ML estimates for materials that may not exist (not simulated directly).

ML-r2SCAN meta-GGA gives As3 K6 Mg7 Sb7 Zn1 (Cc) a maximum longitudinal piezoelectric coefficient d33* of 3.2 pC/N.
ML-r2SCAN+U predicts that Mn1 O7 P1 Sr2 (Cm) has a transverse wave speed cT of 2.44 km s⁻¹.
ML-r2SCAN meta-GGA predicts that Fr3 K1 O10 Pb1 Te2 (P-1) (calculated at 300 K) has a phonon frequency below which 50% of the heat is carried of 32.3 cm-1.
ML-r2SCAN+rVV10 gives Sr2NiPtGe2 (Ibam) an energy of formation including the spin-orbit interaction of -0.66 eV/atom.